This document contains no calculations or measurements, only machine-learned estimates of what each named method would give. Some random noise has been added.

The estimated HSE06 association energy (energy released on pairing, with all species neutral) for the 1NN complex of Pt at an interstitial site with the V_Ge defect in SiGe is 4.5 eV.
The estimated HSE06 prediction for the incremental binding energy (separate cluster and interstitial minus the combined complex, all neutral) of an extra F atom between lattice sites attached to a monovacancy with three Sn substituted in its first shell in Ge (Fd-3m) is 1.9 eV.
For reference, the estimated HSE06 neutral-interstitial binding energy for an extra Ag atom between lattice sites added to the AlV cluster in Si is 3.6 eV.
Entry for a vacancy with one Mg and two N on neighbouring lattice sites in germanium (remark: all defects neutral): estimated HSE06 overall binding energy = 4.7 eV.
We consider a defect pair in SiGe (F-43m) with Na substituting for Si next to interstitial Fe, for which the estimated HSE06 neutral-pair binding energy (positive when the pair is more stable than its separate neutral parts) is 2.05 eV.
With exchange and correlation described by estimated HSE06, the interstitial binding energy (relative to the existing neutral cluster and a distant neutral interstitial, positive if bound) for the SnV complex in silicon with the Fe interstitial attached is 3.01 eV.
In the estimated HSE06 description of interstitial Ru bound to the dopant-decorated vacancy Sn2V in Si (remark: all defects neutral), the interstitial-to-cluster binding energy is 2.4 eV.
The estimated HSE06 value of the stepwise interstitial binding energy for Ge containing one N atom in an interstitial position attached to a complex of one vacancy and four Zn on adjoining lattice sites (remark: all defects neutral) is about 3.2 eV.
If estimated HSE06 is used for the 1NN complex of a single Na interstitial with Au occupying one Ge site in Ge (remark: all defects neutral), the resulting pairwise binding energy is 0.8 eV.
Estimated defect-pair binding energy (all species neutral, positive for attraction) for the nearest-neighbour pair of H occupying one Ge site and Li at a site normally held by Ge in Ge (Fd-3m) (estimated HSE06): 1.73 eV.
The estimated HSE06 value of the neutral-pair binding energy (positive when the pair is more stable than its separate neutral parts) for Li at an interstitial site and the Mn-on-Ge substitution on neighbouring sites in germanium is about 1.4 eV.
Next is one W atom in an interstitial position added to a cluster of three Zn substituted next to a vacancy in Si, where estimated HSE06 puts the attachment energy (one extra neutral interstitial joining a neutral cluster, positive if bound) at about 2.02 eV.
In this work, the pairing energy (isolated neutral defects minus neutral pair, positive if bound) for one Mo atom in place of a host Si atom and a single vanadium interstitial on neighbouring sites in silicon at the estimated HSE06 level is about 2.7 eV.
Q: What is the estimated HSE06 interstitial trapping energy (energy before capture minus energy after, neutral charge states throughout) for Si containing a single S interstitial attached to a single Ga4V defect? A: about 5.9 eV.
Estimated interstitial trapping energy for the O interstitial bound to a vacant site bordered by four C in substitutional positions in germanium (remark: all defects neutral) (estimated HSE06): about 1.44 eV.
